Estimates for ideal, clean interfaces

Q: What does ML-r²SCAN+rVV10 give for LiCl(110) (rock salt structure) with an Ag(111) overlayer (remark: this method failed a lab check: a work of adhesion's change between two substrates)?
A: The reversible work per unit area to separate the interface into two free surfaces is 0.44 J/m2.

Task: estimate the ML-r²SCAN+rVV10 result for P63/mmc Ru(10-10) on P6/mmm NbAu2(10-11).
Answer: work per unit area to separate the interface into two free surfaces 4.48 J/m2